Machine-learning estimates, not calculations

Formula & Method & Separation work [J/m²] \\
\hline
P4132 Ta3Al2C(110) on Pm-3m CuAu3(110) & surrogate r2SCAN+rVV10 & 4 \\